Throughout this document, values are a machine-learned model's estimates of what the named functional would produce, not calculations or measurements. Some random noise has been added.

At the ML-r2SCAN level, the interfacial dopant segregation energy for Sn substituting for Ge in the interfacial region of V3Si/Ge(001) (remark: an idealized interface) is -0.37 eV.
When the Mo_i defect at the buried interface of Ta2Co (relaxed from COD 1524529)-covered Si(111) (remark: an idealized interface) is treated with ML-r2SCAN, the segregation energy (negative when the best interface site is more stable than a site inside the semiconductor) is -2.5 eV.
For one Mn atom in an interstitial position at the plane of contact between Zr and Ge(111) (remark: an idealized interface), the segregation energy (best interface site versus semiconductor bulk, negative values favour pile-up) expected from ML-r2SCAN is about -3.2 eV.
[ML-r2SCAN] The dopant segregation energy (best interface site relative to the semiconductor interior, negative if the interface is preferred) for one Ti atom in an interstitial position at the plane of contact between Rh2Si (Co2Si type) and Si(111) (remark: an idealized interface) is -3.1 eV.
The predicted segregation energy (best interface site versus semiconductor bulk, negative values favour pile-up) for interstitial Ti at the plane of contact between Na and Si(110) (remark: an idealized interface), using ML-r2SCAN, is -1.15 eV.
